Neural-network predictions for real and hypothetical materials (not first-principles results)

compound; space group; system; functional; surface energy [J/m2]
orthorhombic HfZnSi2(001) surface; Pmma; -; ML-r2SCAN; 1.15
orthorhombic Na7AgMo4W4O24(021) surface; Cmcm; -; ML-r2SCAN; 1.08
Ca8PbSn3O16; P2/m; (101) surface; ML-r2SCAN; 1.08
monoclinic CuNb4Se8(001) surface; C2/m; -; ML-r²SCAN+rVV10; 0.41